Estimated by a model fitted to DFT

[ML-r2SCAN+rVV10] IrO2(100)/YPt2(110) junction: ideal work of separation = 3.84 J m-2
[ML-r2SCAN+rVV10] DyH2(111)/Th(111) junction: ideal work of separation = 2 J m-2
[ML-r2SCAN+rVV10] LaPb3(100)/In2S3(001) junction (remark: this method failed a lab check: work of separation): ideal work of separation = 1.14 J m-2
[ML-r2SCAN+rVV10] NaRhO2(10-14)/LiC(011) junction: ideal work of separation = 1.61 J m-2
[ML-r2SCAN+rVV10] Ru4Si3(001)/LaBO3(100) junction (remark: this method failed a lab check: work of separation): ideal work of separation = 1.31 J m-2
[ML-r2SCAN+rVV10] PdF4(010)/CaHCl(001) junction: ideal work of separation = 0.91 J m-2
[ML-r2SCAN+rVV10] Pm-3m Ni3Ge(100) on I4/mmm HfH2(101): ideal work of separation = 3.99 J m-2
[ML-r2SCAN+rVV10] BaMg2P2(10-11)/BaNiF6(11-20) junction: ideal work of separation = 2.18 J m-2
[ML-r2SCAN+rVV10] PtSi(101)/ThNi2(10-10) junction: ideal work of separation = 4.41 J m-2
[ML-r2SCAN+rVV10] TiSi2(001) [Fddd]/BaMoO3(100) junction: ideal work of separation = 2.63 J m-2
[ML-r2SCAN+rVV10] Fm-3m Ac(100) on F-43m GaSb(100) (remark: this method failed a lab check: work of separation): ideal work of separation = 2.21 J m-2
[ML-r2SCAN+rVV10] Fm-3m NbN(100) on Pnma Sr2Si(001) (remark: this method failed a lab check: work of separation): ideal work of separation = 0.99 J m-2